Crystal; Symmetry; Theory; Bulk modulus [GPa]
La3 Rh3 Si2; Pnma; ML-r2SCAN; 91